Rough figures, taken from calculations and perturbed at random

approximate HSE06 run on monoclinic HfO2 (space group P21/c, monoclinic), substitutional lanthanum on the hafnium site neighboring substitutional sulfur on the oxygen site (remark: La_Hf–S_O(+5) may not be converged; the host may rearrange around La_Hf–S_O(+3); the host may rearrange around La_Hf–S_O(+5); a level of La_Hf–S_O may be missing) finished: (5+/3+) charge transition level above the VBM = 1.35 eV
approximate HSE06 run on corundum (Al2O3), substitutional carbon on the aluminum site neighboring substitutional carbon on the oxygen site (remark: a level of C_Al–C_O may be missing) finished: association energy (C_Al^+ + C_O^2+ -> (C_Al-C_O)^3+, > 0 is attractive) = 3.78 eV
approximate HSE06 run on w-AlN, substitutional beryllium on the aluminum site neighboring a hydrogen interstitial defect finished: association energy (neutral pair from neutral constituents, > 0 is attractive) = 4.81 eV
approximate HSE06 run on diamond cubic Si, substitutional platinum finished: (+/0) charge transition level above the VBM = 0.16 eV